About these data: all values are estimated by a machine-learned model of the named method and are neither calculated nor measured. Some random noise has been added.

For the relaxed work of separation (cost per unit area of detaching the film, with the impurity on the more favourable face) for the interface between Ta(110) and scheelite-type LiYF4(101) containing N impurities at 4.4e14 cm⁻² (remark: not checked against measurements), the ML-estimated r2SCAN value is 0.42 J/m2.
Here the neutral binding energy (referenced to the two isolated neutral defects, positive if pairing is favoured) for Mg at a site normally held by Si directly beside interstitial N in SiGe is given by ML-estimated HSE06 as about 1.2 eV.
When a single Na interstitial at the boundary between SiGe(001) and a film of Pt3Si (cementite type) (remark: an idealized interface) is treated with ML-estimated r2SCAN, the dopant segregation energy is -0.6 eV.
Within ML-estimated HSE06, the defect-defect binding energy for the Y_Be substitutional defect in the first coordination shell of a single F atom replacing O in BeO (remark: all defects neutral) comes to 1.07 eV.
[ML-estimated r2SCAN] The relaxed separation work (lower of the values for leaving the impurity on the film or on the substrate) for W(110) deposited over Si at an areal density of 9.2 nm^-2 on TaN-ended ε-Fe2N-type Ta2N(10-11) (remark: not checked against measurements) is 2.9 J/m2.
Result for Zn on a host lattice site where alpha-FeSi2 meets SiGe(001) (remark: an idealized interface), ML-estimated r2SCAN level, energy of segregation (dopant at the optimal interface site minus dopant in the semiconductor): about -1.3 eV.
Applied to the Co(0001)/CrB-type VB(111) interface after the addition of P at an areal density of 10.0 nm^-2 (remark: not checked against measurements), ML-estimated r2SCAN gives the relaxed separation work (lower of the values for leaving the impurity on the film or on the substrate) as 2.5 J/m2.
Applied to P occupying one Se site directly beside one Na atom in an interstitial position in zinc-blende ZnSe, ML-estimated HSE06 gives the pair binding energy (neutral charge states, negative if unbound) as 3.1 eV.
Evaluating the binding energy (neutral pair relative to its separate neutral parts, positive if bound) for the nearest-neighbour configuration of the Be_Ge substitutional defect and a single Sc interstitial in SiGe with ML-estimated HSE06 gives 2.37 eV.
For a system consisting of Mo at an interstitial site at the interface that Si(110) forms with Zr5Ge3 (remark: an idealized interface), the ML-estimated r2SCAN interfacial segregation energy is -3.03 eV.
The ML-estimated r2SCAN data give the impurity-modified work of separation for Pt(001) on delafossite-type PdCoO2(01-12) with 1.0e15 atoms/cm² of B where the two meet (remark: not checked against measurements) as about 2.1 J/m2.
For the S_i defect adjacent to an interstitial Mo atom in AlN (P63mc), ML-estimated HSE06 gives the neutral binding energy (referenced to the two isolated neutral defects, positive if pairing is favoured) as about 4.8 eV.
If ML-estimated HSE06 is used for the first-neighbour pair formed by an interstitial Ti atom and interstitial Li in diamond, the resulting neutral binding energy (referenced to the two isolated neutral defects, positive if pairing is favoured) is 3.20 eV.
